Estimates for ideal, clean interfaces

1. orthorhombic Bi2GeO5 (110) on orthorhombic RuP2 (010): estimated r²SCAN+rVV10 work of separation W_sep 1.4 J m⁻²